Rough figures, taken from calculations and perturbed at random

Formula & Space group & System & Theory & Remark & Result \\
\hline
tetragonal zirconia & - & migration of the F$_{\mathrm{O}}$–V$_{\mathrm{O}}$ pair, q=+3 & approximate DFT (r2SCAN) & The guest and the vacancy have formal charges of one sign, so they may repel, and be kept together only by the definition & migration barrier (within the (0 0 1) plane) 0.5 eV \\
θ-alumina & - & migration of the Cl$_{\mathrm{O}}$–V$_{\mathrm{O}}$ pair, q=+3 & approximate hybrid DFT (HSE06) & - & migration barrier (along [0 1 0]) 3.03 eV \\
bixbyite yttrium oxide & - & migration of the Ca$_{\mathrm{Y}}$–V$_{\mathrm{Y}}$ pair, q=-4 & approximate hybrid DFT (HSE06) & The guest and the vacancy have formal charges of one sign, so they may repel, and be kept together only by the definition & migration barrier (in all three dimensions) 2.62 eV \\
Ga2O3 & C2/m & Fe migration by the interstitial mechanism, β-phase, charge +3, unpaired electrons: 5 & approximate DFT (r2SCAN) & - & migration barrier (along [0 1 0]) 0.68 eV \\
Al & Fm-3m & Si migration by the vacancy mechanism, fcc, on Al's site, paired with a vacancy of Al & approximate DFT (r2SCAN) & - & migration barrier (in all three dimensions) 1.15 eV \\
ZnO & P63mc & La migration by the interstitial mechanism, wurtzite, charge +3 & approximate DFT (r2SCAN) & In r2SCAN a form with the displaced host atom further from the guest, or the host further rearranged, lies up to 0.5 eV below the lowest compact form & migration barrier (in all three dimensions) 0.88 eV \\
zinc telluride & - & sodium hopping between interstitial positions, q=+1 & approximate hybrid DFT (HSE06) & - & migration barrier (in all three dimensions) 0.83 eV \\
orthorhombic disilicon dinitride oxide & - & aluminum hopping between interstitial positions, q=+3 & approximate DFT (r2SCAN) & - & migration barrier (along [0 0 1]) 0.81 eV \\
fluorite-type calcium fluoride & - & cobalt hopping between interstitial positions, q=+1, unpaired electrons: 2 & approximate DFT (r2SCAN) & - & migration barrier (in all three dimensions) 1.74 eV \\
rutile tin dioxide & - & nitrogen hopping between interstitial positions, q=+1, unpaired electrons: 2 & approximate DFT (r2SCAN) & If the spin changes on the way, to 0 unpaired electrons, the barrier in r2SCAN could be as low as 1.06 eV; If the spin changes on the way, to 0 unpaired electrons, the barrier in HSE06 could be as low as 1.03 eV & migration barrier (along [1 -1 0]) 1.89 eV \\
polar orthorhombic hafnium oxide & - & copper hopping between interstitial positions, q=+1 & approximate DFT (r2SCAN) & - & migration barrier (along [0 0 1]) 1.09 eV \\
WSe2 & P63/mmc & Ca migration by the interstitial mechanism, bulk 2H, charge +2 & approximate hybrid DFT (HSE06) & r2SCAN's barrier changed by -0.26 eV from the smaller supercell to the larger, so it may not be converged in the cell's size & migration barrier (within the (0 0 1) plane) 1.39 eV \\
α-quartz silica & - & gold hopping between interstitial positions, q=-1 & approximate DFT (r2SCAN) & - & migration barrier (along [0 0 1]) 0.75 eV \\